Machine-learning estimates, not calculations

* 4H-SiC in P63mc, Ti on Si's site next to interstitial Co: ML-DFT-HSE06 complex binding energy for $\mathrm{Ti_{Si}}$[0] + $\mathrm{Co_{i}}$[1+] ⇌ ($\mathrm{Ti_{Si}}$-$\mathrm{Co_{i}}$)[1+] (energy cost of separating the pair) 0.53 eV
* monoclinic HfO2 in P21/c, Sc on Hf's site next to Si on Hf's site: ML-DFT-HSE06 (remark: shallow levels aren't counted) ε(2+/1+) − E$_{v}$ 0.26 eV
* GaSb, $\mathrm{H_{i}}$–$\mathrm{Hf_{Ga}}$ pair: ML-DFT-HSE06 complex binding energy for $\mathrm{Hf_{Ga}}$[1+] + $\mathrm{H_{i}}$[1−] ⇌ ($\mathrm{Hf_{Ga}}$-$\mathrm{H_{i}}$)[0] (energy cost of separating the pair) 0.72 eV
* alpha-Al2O3 in R-3c, F on O's site next to Mo on Al's site: estimated DFT-HSE06 complex binding energy for neutral pair from neutral constituents (energy cost of separating the pair) 2.7 eV
* cubic C in Fd-3m, $\mathrm{O_{C}}$–$\mathrm{Mo_{C}}$ pair: ML-DFT-HSE06 (remark: shallow levels aren't counted) ε(0/1−) − E$_{v}$ 3.74 eV
* monoclinic HfZrO$_{4}$ in Pc, $\mathrm{Ge_{Hf}}$–$\mathrm{Ge_{Hf}}$ pair, chemically ordered alloy: estimated DFT-HSE06 complex binding energy for $\mathrm{Ge_{Hf}}$[2−] + $\mathrm{Ge_{Hf}}$[0] ⇌ ($\mathrm{Ge_{Hf}}$-$\mathrm{Ge_{Hf}}$)[2−] (energy cost of separating the pair) 0.43 eV
* ordered crystalline InGaZnO$_{4}$, migration of the arsenic interstitial, q = -1: estimated DFT-r2SCAN migration barrier 0.75 eV
* GaP, migration of the germanium interstitial, q = +2: estimated DFT-r2SCAN migration barrier 1.35 eV
* tetragonal HfSiO$_{4}$ in I4$_{1}$/amd, $\mathrm{Hf_{i}}$–$\mathrm{In_{Hf}}$ pair: ML-DFT-HSE06 complex binding energy for $\mathrm{In_{Hf}}$[1−] + $\mathrm{Hf_{i}}$[2+] ⇌ ($\mathrm{In_{Hf}}$-$\mathrm{Hf_{i}}$)[1+] (energy cost of separating the pair) 1.46 eV
* monoclinic ZrO$_{2}$, $\mathrm{W_{Zr}}$–$\mathrm{Ge_{Zr}}$ pair: estimated DFT-HSE06 complex binding energy for E$_{F}$ at the CBM (energy cost of separating the pair) -0.25 eV
* GaN, $\mathrm{K_{Ga}}$–$\mathrm{Hf_{Ga}}$ pair: ML-DFT-HSE06 complex binding energy for neutral pair from neutral constituents (energy cost of separating the pair) 2.82 eV
* zinc-blende SiGe in F-43m, $\mathrm{Si_{i}}$–$\mathrm{N_{i}}$ pair, chemically ordered alloy: surrogate DFT-HSE06 (remark: shallow levels aren't counted) ε(1+/1−) − E$_{v}$ 0.96 eV